Sn6Ge2Te11Pd4Se5 (space group Pc) was studied in ML-HSE, where its estimated bandgap energy equals 0.1 eV.

CaLaGa3O7 (space group Cmm2) was studied in ML-HSE, where its estimated bandgap energy equals 5.0 eV.

Within an ML model of an optimally tuned hybrid with spin-orbit coupling, GdNb3O9 (space group P2_1) is found to have an estimated bandgap energy of 4.7 eV.

CaGa3Te4S (space group Cm) was studied in ML-HSE, where its estimated bandgap energy equals 1.7 eV.

Ce3AgSiS7 (space group P63) was studied in ML-HSE, where its estimated bandgap energy equals 2.9 eV.

Within an ML model of an optimally tuned hybrid with spin-orbit coupling, Pb4Pt2HfTiO12 (space group P-31c) is found to have an estimated bandgap energy of 2.5 eV.

Cs3Li2Rh3TiF18 (space group R3m) was studied in ML-HSE, where its estimated bandgap energy equals 3.6 eV.

AgGaAlP5 (space group I-4) was studied in ML-GW (G0W0@r2SCAN), where its estimated bandgap energy equals 1.9 eV.

InAsSe (space group Pnma) was studied in ML-G0W0 with spin-orbit coupling, where its estimated bandgap energy equals 1.4 eV.

Y2BiO5 (space group C2) was studied in ML-HSE, where its estimated bandgap energy equals 2.1 eV.

Within ML-HSE, Mg3H3Br2F (space group Aea2) is found to have an estimated bandgap energy of 5.3 eV.

Within ML-HSE, Na3Y(NH3)(CN)5·7H2O (space group P-1) is found to have an estimated bandgap energy of 5.1 eV.

Within ML-HSE, C16H14Cl2N2O2 (space group P-1) is found to have an estimated bandgap energy of 3.5 eV.

Within ML-HSE, C8H3NOS2 (space group P2_1/c) is found to have an estimated bandgap energy of 2.4 eV.

BaSr2Be3Fe3Sb6 (space group P1) was studied in ML-HSE, where its estimated bandgap energy equals 0.2 eV.

Within ML-HSE, Na2Sr10Ge2Se5S5 (space group C222_1) is found to have an estimated bandgap energy of 1.8 eV.

RbPtIr2O6 (space group Cmmm) was studied in ML-HSE, where its estimated bandgap energy equals 0.0 eV.

C15H10CsNO4 (space group P21) was studied in ML-HSE, where its estimated bandgap energy equals 3.6 eV.

Zr5Ti2Sn3Te20 (space group Pc) was studied in ML-HSE, where its estimated bandgap energy equals 0.0 eV.

V6SiAs (space group Pm-3) was studied in ML-HSE, where its estimated bandgap energy equals 0.0 eV.

CaAl2O4 (space group Cmcm) was studied in ML-HSE, where its estimated bandgap energy equals 6.5 eV.

Within ML-HSE, Ra3Bi4S9 (space group Pna21) is found to have an estimated bandgap energy of 1.8 eV.

Zr4BiSb2As (space group C2/m) was studied in ML-HSE, where its estimated bandgap energy equals 0.0 eV.

Within ML-HSE, Ti5S2 (space group C2/c) is found to have an estimated bandgap energy of 0.0 eV.